Neural-network predictions for materials that may not exist (not first-principles results)

compound & functional & remark & unrelaxed work of separation [J/m²] \\
\hline
crystalline Ir$_3$Al on top of a-HfO$_2$, with 2 O/nm² at the interface & ML-r²SCAN & a learned potential made the glass & 2.52 \\
crystalline SnSc on top of a-Al$_2$O$_3$ & ML-r²SCAN & a learned potential made the glass & 2.42 \\